Surrogate-model predictions

I4/mmm ZrH2(101) on Fm-3m Mg2Si(111) | ML-r2SCAN+rVV10 (remark: this method failed a lab check: work of separation) | work of separation W<sub>sep</sub>: 1.14 J/m2
GeS(100) (Pnma) deposited on CdAs<sub>2</sub>O<sub>6</sub>(10-11) (P-31m) | ML-r2SCAN+rVV10 | work of separation W<sub>sep</sub>: 0.37 J/m2
Xe(110) (Fm-3m) deposited on AgAlTe<sub>2</sub>(101) (I-42d) | ML-r2SCAN+rVV10 | work of separation W<sub>sep</sub>: 0.17 J/m2
Fm-3m NdSe(100) on I4/mmm Ba2SnO4(001) | ML-r2SCAN+rVV10 (remark: this method failed a lab check: work of separation) | work of separation W<sub>sep</sub>: 1.23 J/m2